| Formula | Method | Estimated band gap of the first layer [eV] |
|---|---|---|
| GaSb/Hg₀.₅₆₂₅Zn₀.₂₅Mg₀.₁₈₇₅S interface, (001) orientation, at the in-plane lattice constant of MgS₀.₃₁₂₅Se₀.₆₈₇₅ | ML-HSE06 with spin–orbit coupling | 0.66 |
| In₀.₃₁₂₅Ga₀.₆₈₇₅As₀.₁₈₇₅Sb₀.₈₁₂₅/InAs₀.₁₈₇₅P₀.₅Sb₀.₃₁₂₅ interface, (110) orientation, at the in-plane lattice constant of GaSb | ML-HSE06 with spin–orbit coupling | 0.300 |
| Al₀.₈₇₅Ga₀.₁₂₅N/In₀.₃₁₂₅Al₀.₃₁₂₅Ga₀.₃₇₅N interface, (101̄0) orientation, at the in-plane lattice constant of GaN | ML-HSE06 with spin–orbit coupling | 4.44 |
| In₀.₁₂₅Al₀.₈₇₅As₀.₉₃₇₅Sb₀.₀₆₂₅/InAs₀.₆₈₇₅P₀.₃₁₂₅ interface, (001) orientation, at the in-plane lattice constant of InP | ML-HSE06 with spin–orbit coupling | 1.65 |
| In₀.₆₈₇₅Al₀.₃₁₂₅As₀.₉₃₇₅Sb₀.₀₆₂₅/In₀.₅Al₀.₅As interface, (001) orientation, at the in-plane lattice constant of GaAs₀.₂₅Sb₀.₇₅ | ML-HSE06 with spin–orbit coupling | 0.82 |
| In₀.₈₇₅Ga₀.₁₂₅P/GaP interface, (110) orientation, at the in-plane lattice constant of In₀.₆₈₇₅Ga₀.₃₁₂₅P | ML-HSE06 with spin–orbit coupling | 1.50 |
| Al₀.₄₃₇₅Ga₀.₅₆₂₅N/In₀.₁₂₅Al₀.₅Ga₀.₃₇₅N interface, (0001) orientation, at the in-plane lattice constant of GaN | ML-HSE06 with spin–orbit coupling | 4.00 |
| In₀.₅Ga₀.₅As/Al₀.₆₂₅Ga₀.₃₇₅As interface, (001) orientation, at the in-plane lattice constant of InP | ML-HSE06 with spin–orbit coupling | 0.65 |
| In0.5Al0.0625Ga0.4375As/In0.625Ga0.375As0.125P0.875 on InP(001) | ML-HSE06 with spin–orbit coupling | 0.74 |
| In₀.₂₅Ga₀.₇₅As/GaAs₀.₂₅Sb₀.₇₅ interface, (001) orientation, at the in-plane lattice constant of InP | ML-HSE06 with spin–orbit coupling | 0.61 |
| Ge/Si₀.₀₉₃₇₅Ge₀.₈₄₃₇₅Sn₀.₀₆₂₅ interface, (001) orientation, at the in-plane lattice constant of InP | ML-HSE06 with spin–orbit coupling | 0.303 |
| GaAs/Al₀.₂₅Ga₀.₇₅As₀.₇₅Sb₀.₂₅ interface, (001) orientation, at the in-plane lattice constant of In₀.₈₇₅Al₀.₁₂₅As | ML-HSE06 with spin–orbit coupling | 0.350 |
| Cd₀.₂₅Mg₀.₇₅S₀.₀₆₂₅Se₀.₉₃₇₅/Ge interface, (110) orientation, at the in-plane lattice constant of Si₀.₇₅Ge₀.₂₅ | ML-HSE06 with spin–orbit coupling | 2.16 |
| In₀.₁₈₇₅Al₀.₁₂₅Ga₀.₆₈₇₅As/Al₀.₀₆₂₅Ga₀.₉₃₇₅As interface, (001) orientation, at the in-plane lattice constant of GaAs | ML-HSE06 with spin–orbit coupling | 1.22 |
| In0.1875Ga0.8125As0.0625Sb0.9375/GaAs0.25Sb0.75 on GaAs0.25Sb0.75(001) | ML-HSE06 with spin–orbit coupling | 0.458 |
| Hg₀.₃₇₅Cd₀.₆₂₅S/InP interface, (001) orientation, at the in-plane lattice constant of In₀.₁₈₇₅Al₀.₈₁₂₅P | ML-HSE06 with spin–orbit coupling | 1.34 |
| GaAs/Al₀.₈₇₅Ga₀.₁₂₅Sb interface, (110) orientation, at the in-plane lattice constant of GaSb | ML-HSE06 with spin–orbit coupling | 0.192 |
| In₀.₃₁₂₅Ga₀.₆₈₇₅As₀.₈₇₅Sb₀.₁₂₅/AlAs₀.₈₇₅P₀.₁₂₅ interface, (110) orientation, at the in-plane lattice constant of Ge | ML-HSE06 with spin–orbit coupling | 0.67 |
| HgSe/Cd₀.₂₅Mg₀.₇₅Te interface, (110) orientation, at the in-plane lattice constant of CdTe | ML-HSE06 with spin–orbit coupling | 0.088 |
| Al₀.₄₃₇₅Ga₀.₅₆₂₅As/In₀.₄₃₇₅Al₀.₅₆₂₅As interface, (001) orientation, at the in-plane lattice constant of GaAs | ML-HSE06 with spin–orbit coupling | 1.93 |
| Ge/AlAs0.0625P0.9375 on GaP(001) | ML-HSE06 with spin–orbit coupling | 0.63 |
| Ge/Si₀.₁₂₅Ge₀.₈₇₅ interface, (001) orientation, at the in-plane lattice constant of ZnS₀.₁₈₇₅Se₀.₈₁₂₅ | ML-HSE06 with spin–orbit coupling | 0.70 |
| In₀.₃₇₅Ga₀.₆₂₅As₀.₁₂₅Sb₀.₈₇₅/Ge interface, (001) orientation, at the in-plane lattice constant of In₀.₂₅Al₀.₇₅Sb | ML-HSE06 with spin–orbit coupling | 0.197 |
| Zn₀.₄₃₇₅Mg₀.₅₆₂₅Te/GaSb interface, (001) orientation, at the in-plane lattice constant of InP | ML-HSE06 with spin–orbit coupling | 2.06 |
| In₀.₆₂₅Al₀.₃₇₅As/Al₀.₅₆₂₅Ga₀.₄₃₇₅As₀.₆₂₅P₀.₃₇₅ interface, (001) orientation, at the in-plane lattice constant of Zn₀.₆₈₇₅Cd₀.₃₁₂₅S | ML-HSE06 with spin–orbit coupling | 1.08 |
| Al₀.₁₂₅Ga₀.₈₇₅As₀.₈₇₅Sb₀.₁₂₅/CdS₀.₁₈₇₅Se₀.₈₁₂₅ interface, (001) orientation, at the in-plane lattice constant of ZnTe | ML-HSE06 with spin–orbit coupling | 0.415 |
| InAs/Al₀.₆₈₇₅Ga₀.₃₁₂₅Sb interface, (001) orientation, at the in-plane lattice constant of In₀.₄₃₇₅Al₀.₅₆₂₅As | ML-HSE06 with spin–orbit coupling | 0.325 |
| AlAs₀.₉₃₇₅P₀.₀₆₂₅/InAs interface, (001) orientation, at the in-plane lattice constant of Si₀.₀₆₂₅Ge₀.₉₃₇₅ | ML-HSE06 with spin–orbit coupling | 1.94 |
| Ge/Hg₀.₁₂₅Mg₀.₈₇₅S interface, (001) orientation, at the in-plane lattice constant of Si₀.₂₁₈₇₅Ge₀.₇₈₁₂₅ | ML-HSE06 with spin–orbit coupling | 0.76 |
| Si₀.₁₂₅Ge₀.₇₈₁₂₅Sn₀.₀₉₃₇₅/Si₀.₃₇₅Ge₀.₆₂₅ interface, (001) orientation, at the in-plane lattice constant of Si | ML-HSE06 with spin–orbit coupling | 0.340 |
| InP/ZnTe on InP(110) | ML-HSE06 with spin–orbit coupling | 1.38 |
| Al0.25Ga0.75As/Ge on In0.3125Ga0.6875As(001) | ML-HSE06 with spin–orbit coupling | 1.28 |